Estimates, from a fitted model

Columns: ML-estimated coefficient of thermal expansion [ppm/K]; ML-estimated enthalpy of formation [eV/atom]; ML-estimated bulk modulus [GPa]; ML-estimated thermal conductivity [W/(m K)]
Fe₂S₅Ge 12.4 -0.53 57 3.85
MgMo₂C 8.2 -0.14 180 25.7
PrB₂Pt₂Ba 9.2 -0.74 110 9.1
Ca2NbAl0.1Ga0.9O6 (space group P21/c) 10.0 -3.07 170 2.88
Ca₄ZrAs₄ 13.4 -1.28 52 1.85
Pr₄Au₂O₉ 10.1 -2.62 130 2.68
Sr₂Pd₀.₈Pt₀.₂O₃ 10.1 -2.35 110 3.11
Pt2FeN2 6.2 0.12 250 24.0
Ba₄AlB₃O₁₀ 13.1 -3.15 78 1.94
Sm₂B₅F₂₁ 16.7 -3.49 31 2.49
HoVS4 10.0 -1.41 61 2.29
K₃MnF₅ (space group No. 140) 25.4 -3.02 41 1.94
BaLaCeNbO₇ 9.4 -3.49 100 1.40
PbSn₆Te₁₀ 17.9 -0.27 34 0.58
KCrSi2O6 9.5 -2.83 100 4.14
Ti₃InSiO 10.6 -1.31 160 3.08
Ti₂GaTa₀.₀₉O₀.₉₁ 10.5 -1.56 160 7.5
In₄.₅Ga₀.₅P 16.7 -0.11 47 16.0
TaC₂ 5.9 -0.33 320 51
Hg₂TiO₄ 12.5 -1.66 80 1.70
Na₀.₉₄Sn₀.₅₃Ni₀.₄₇O₂ 14.5 -1.80 110 4.61
CaPb₃I₂O₉ 19.8 -1.18 45 0.75
RbP₃Se₂O₁₂ 24.7 -1.89 33 1.82
Co₀.₅₈Mn₀.₄₂ 12.5 -0.11 140 31.7
Cs₂In₃Li₃SeTe₆ 19.7 -0.89 20 0.61
Ru₀.₈Tb₀.₂O₁.₉₂₅ 7.0 -1.64 200 4.84
Ti2SIr (space group P63/mmc) 9.2 -1.10 180 11.2
RbEuF₄ 17.8 -3.79 47 2.41
Ir₂AlC 7.9 -0.35 270 27.1
LiY(GeO3)2 8.4 -2.58 100 3.79
Hf₅N₃ 6.8 -1.59 210 20.1
Ba₂GeO₄ 14.2 -2.83 74 2.17